Provenance: each value below was estimated by a machine-learned model emulating the named method, and none was calculated or measured. Some random noise has been added.

Based on ML-estimated r²SCAN, the dopant segregation energy (positive if the dopant prefers the semiconductor interior to every interface site) for a single N interstitial at the plane of contact between Cu and Si (110) (remark: an idealized interface) is estimated at -1.21 eV.
Checked the ML-estimated r²SCAN segregation energy (best interface site versus semiconductor bulk, negative values favour pile-up) for In on the Si sublattice at the junction of amorphous ScTaO₄ and SiGe (001) (remark: an idealized interface; a learned potential made the glass) and got about -0.4 eV.
We consider the Hf_i defect at an interface site in the CaAl₂ (relaxed from COD 1010450)/Si (111) stack (remark: an idealized interface), for which the ML-estimated r²SCAN segregation energy per atom (most stable interface position minus a position inside the semiconductor) is about -0.9 eV.
When a single Zr interstitial at the Si (001) face beneath a layer of Cr₃Ga (remark: an idealized interface) is treated with ML-estimated r²SCAN, the bulk-to-interface segregation energy is -2.37 eV.
With ML-estimated r²SCAN, the segregation energy (final minus initial energy as the dopant leaves the semiconductor interior for the best interface site) for a single Mo interstitial at the interface between Mg and SiGe (110) (remark: an idealized interface) is -1.4 eV.
ML-estimated r²SCAN predicts the segregation energy (energy change on moving the dopant from inside the semiconductor to its most stable interface site) for the Ti_i defect at the SiGe (001) face beneath a layer of CaSi (remark: an idealized interface) to be -0.73 eV.
ML-estimated r²SCAN predicts the best-site segregation energy for the VGe₂ (CrSi2 type)/SiGe (001) interface with Cl at an interstitial site (remark: an idealized interface) to be -3.34 eV.
With the ML-estimated r²SCAN functional, the solute segregation energy (energy with the dopant at its preferred interface site less that with it in the semiconductor) for a single Zn atom replacing Si at the interface of Si (001) with an overlayer of Rh₂Ge (remark: an idealized interface) works out to -1.8 eV.
If ML-estimated r²SCAN is used for the Er₅Si₃/Si (111) interface with one Ti atom in an interstitial position (remark: an idealized interface), the resulting minimum segregation energy (interface minus semiconductor interior, at the most favourable site) is -1.2 eV.
If ML-estimated r²SCAN is used for As substituting for Si placed at the Pd (fcc)-on-Si (111) interface (remark: an idealized interface), the resulting segregation energy (dopant energy at the best interface site minus that inside the semiconductor) is -0.8 eV.
System: B occupying one Si site at the interface between NbB₂ (AlB2 type) and Si (110) (remark: an idealized interface); functional: ML-estimated r²SCAN; segregation energy per atom (most stable interface position minus a position inside the semiconductor): -0.8 eV.
If ML-estimated r²SCAN is used for a single Ge atom replacing Si at the interface of Mo₃Ge on Si (110) (remark: an idealized interface), the resulting solute segregation energy (energy with the dopant at its preferred interface site less that with it in the semiconductor) is 0.1 eV.
